Approximate values: calculated results with some random noise added.

For Ag migration by the vacancy mechanism in Au (Fm-3m, fcc, on Au's site, paired with a vacancy of Au), the approximate r²SCAN E_f^vac is 0.4 eV.
With the approximate r²SCAN functional, the unrelaxed work of adhesion for a Be3W electrode on a-SiO2 (remark: a learned potential made the glass) works out to 2.10 J m-2.
Result for migration of the N(O)–V(O) pair in rhombohedral TaLiO3 (charge state +1), approximate HSE06 level, highest solute-jump saddle-point energy Esp: about 2.13 eV.
With the approximate HSE06 functional, the complex binding energy for neutral defects (energy released on pairing) for the Al(Zn)–F(O) pair in ZnO works out to -0.9 eV.
For the junction between CdTe and Hg0.5Mg0.5Te on CdTe(001), the approximate HSE06 + SOC CBM of the second layer relative to the first layer is about -0.19 eV.
In this work, the complex binding energy for neutral defects (energy released on pairing) for Zr on La's site next to interstitial H in hexagonal La2O3 (P-3m1) (remark: a level of Zr_La(0) may be missing) at the approximate HSE06 level is 2.76 eV.
Property: metastable E_CBM - E(2+/+); system: F on O's site next to Si on Y's site in cubic Y2O3 (Ia-3); approximate HSE06 value: about 0.72 eV.
Approximate HSE06 | the Ga(Al)–O(i) pair in sapphire (Al2O3) | complex binding energy for neutral defects (energy released on pairing) | 0.31 eV
Q: What is the approximate HSE06 metastable E_CBM - E(-/2-) for the Mg(Si)–P(Si) pair in beta-Si3N4 (P63/m, #176)? A: -0.06 eV.
